formula & space group & method & remark & highest Γ-point phonon frequency [cm-1] \\
\hline
Ba$_3$O$_9$Ti$_2$Zr & P$\bar{3}$m1 & ML-r²SCAN+rVV10 & without LO-TO splitting & 777 \\
CaNb$_2$O$_7$Y & Imma & ML-r²SCAN & without LO-TO splitting & 797 \\
MnO$_6$Sr$_2$U & P2$_1$/c & ML-r²SCAN+U & without LO-TO splitting & 697 \\
TiCrIn$_{4}$GeRu & I4/mmm & ML-r²SCAN & without LO-TO splitting & 269 \\
AgCd2(CO3)2F & P63/mmc & ML-r²SCAN+rVV10 & without LO-TO splitting & 1527 \\
MgPt$_2$ & C2/m & ML-r²SCAN & without LO-TO splitting & 268 \\
K$_2$Si$_2$H$_5$C$_2$N$_5$O$_4$ & P$\bar{1}$ & ML-r²SCAN & without LO-TO splitting & 3597 \\
ScCuPdS3 & P212121 & ML-r²SCAN & without LO-TO splitting & 385 \\
Ag$_3$Bi$_4$Pr$_3$ & I$\bar{4}$3d & ML-r²SCAN+rVV10 & without LO-TO splitting & 145 \\
O$_{21}$Si$_7$Sr$_9$ & R$\bar{3}$c & ML-r²SCAN+U & without LO-TO splitting & 1056 \\
KYF4 & I41/a & ML-r²SCAN0 & without LO-TO splitting & 449 \\
Cu$_3$O$_{26}$P$_4$Ra$_2$V$_5$ & Pma2 & ML-r²SCAN+U & without LO-TO splitting & 1148 \\